Machine-learning estimates, not calculations

Formula & Symmetry & Case & Theory & Remark & Result \\
\hline
beta-Si$_{3}$N$_{4}$ & - & complex of a boron-on-silicon substitution and the vanadium interstitial & ML-estimated HSE06 hybrid DFT & shallow levels aren't counted & E(0/-) - E$_{VBM}$ 4.59 eV \\
wurtzite GaN & P63mc & B on Ga's site next to interstitial O & surrogate HSE06 hybrid DFT & shallow levels aren't counted & E(2+/+) - E$_{VBM}$ 0.17 eV \\
alpha-Al$_{2}$O$_{3}$ & R$\bar{3}$c, no. 167 & complex of a phosphorus-on-aluminum substitution and a rhenium-on-aluminum substitution & surrogate HSE06 hybrid DFT & shallow levels aren't counted & E(2+/+) - E$_{VBM}$ 4.41 eV \\
baddeleyite (ZrO$_{2}$) & - & complex of a copper-on-zirconium substitution and the beryllium interstitial & surrogate HSE06 hybrid DFT & shallow levels aren't counted & E(+/0) - E$_{VBM}$ 1.4 eV \\
monoclinic ordered Hf$_{0.5}$Zr$_{0.5}$O$_{2}$ & Pc, no. 7 & complex of the chromium interstitial and the chromium interstitial, chemically ordered alloy & estimated HSE06 hybrid DFT & shallow levels aren't counted & E(2+/+) - E$_{VBM}$ 3.38 eV \\
2H-MoS$_{2}$ & P6$_{3}$/mmc, no. 194 & complex of a magnesium-on-molybdenum substitution and the hydrogen interstitial & ML-predicted HSE06 hybrid DFT & shallow levels aren't counted & E(-/2-) - E$_{VBM}$ 1 eV \\
hexagonal La$_{2}$O$_{3}$ & P$\bar{3}$m1, no. 164 & complex of a tantalum-on-lanthanum substitution and a zirconium-on-lanthanum substitution & surrogate HSE06 hybrid DFT & shallow levels aren't counted & E(3+/+) - E$_{VBM}$ 4.38 eV \\
monoclinic HfO$_{2}$ & - & complex of a titanium-on-hafnium substitution and the hydrogen interstitial & ML-predicted HSE06 hybrid DFT & shallow levels aren't counted & E(2-/3-) - E$_{VBM}$ 5.58 eV \\